formula  symmetry  system  theory  remark  result
FeCaSrRaO6  F-43m, no. 216  -  ML-r2SCAN+U  -  bulk modulus 112 GPa
RhO2/Ge (110) Schottky junction  -  -  ML-r2SCAN meta-GGA  -  interface energy -2.98 J/m²
Ir6Ta10B  P-31m, no. 162  -  ML-r2SCAN meta-GGA  -  plasma frequency 2.75 eV
a-Si50S38As12  -  -  ML-r2SCAN+rVV10  a learned potential made the glass  formation energy -0.25 eV/atom
Sr2FeO2(BO3)  Pbam  (010) surface  ML-r2SCAN+U  -  ionization energy 4.47 eV
In6Zn4Se13  I-43m, no. 217  Se vacancy diffusion, ion charge: -2, path: the easiest  ML-HSE06 on a learned potential's paths  -  migration barrier 1.27 eV
a-ZnO-ZrO2 (molar ratio 66:34)  -  -  ML-r2SCAN+rVV10  a learned potential made the glass  Young's modulus 106 GPa
a-Nb2O5-TiO2-La2O3 (molar ratio 33.3:55.1:11.6)  -  -  ML-r2SCAN with HSE06's shift  a learned potential made the glass; this method failed a lab check  predicted Tauc gap 4.19 eV
HfCa2O2S2  I4/mmm, no. 139  -  ML-r2SCAN meta-GGA  -  hole mass 0.79 m_e
Sr (001)/AlN (11−20) stack  -  -  ML-r2SCAN+rVV10 with HSE06 band edges  -  electron barrier 2.27 eV
CaHfO3/NaSbO3, pseudomorphic on LaAlO3(001)  -  -  an ML model of a dielectric-dependent hybrid + SOC  this method failed a lab check  electron barrier from the first layer into the second -3.40 eV
Zn9AgIr2  P4/mmm, no. 123  (001)-oriented surface  ML-r2SCAN meta-GGA  -  adsorption energy of OH by r2SCAN -0.58 eV
Zn8Nb3Mg18Te8Se6  P21/c, no. 14  -  ML-r2SCAN meta-GGA  -  predicted band gap 0.00 eV
a-Se59In19Sb14Ge8  -  -  ML-r2SCAN with HSE06's shift  a learned potential made the glass; this method failed a lab check  predicted Tauc gap 1.40 eV
Ir (111) contact to single-layer WSSe (Se side down)  -  -  ML-r2SCAN+rVV10  -  unrelaxed work of separation 0.98 J/m²
Al11RuMg  C2/m, no. 12  (010)-oriented surface  ML-DFT (PBEsol)  -  work function 4.16 eV